Q: What does ML-r2SCAN meta-GGA give for Al2Sb3Fe3 (Pmmm, No. 47)?
A: The cohesive energy (E_coh) is 3.53 eV atom⁻¹.

Q: What does ML-r2SCAN meta-GGA give for TiZn12 (I4/mmm)?
A: The cohesive energy (E_coh) is 1.82 eV atom⁻¹.

Q: What does ML-r2SCAN meta-GGA give for Ni2CrZn2 (C2/m, No. 12)?
A: The cohesive energy (E_coh) is 3.22 eV atom⁻¹.

Q: What does ML-r²SCAN+rVV10 give for ordered Mg0.75Zn0.25Se (I-42m, No. 121)?
A: The cohesive energy (E_coh) is 3.52 eV atom⁻¹.

Q: What does ML-r²SCAN+rVV10 give for Rb2PbBr4 (Pbam, No. 55)?
A: The cohesive energy (E_coh) is 3.12 eV atom⁻¹.

Q: What does ML-r²SCAN+rVV10 give for Sn2Nb2O5 (C2/m)?
A: The cohesive energy (E_coh) is 6.06 eV atom⁻¹.

Q: What does ML-r²SCAN+rVV10 give for CsIn2SbTe2 (P-4m2)?
A: The cohesive energy (E_coh) is 2.95 eV atom⁻¹.

Q: What does ML-r2SCAN meta-GGA give for Lu5Ti24 (I-43m, No. 217)?
A: The cohesive energy (E_coh) is 4.66 eV atom⁻¹.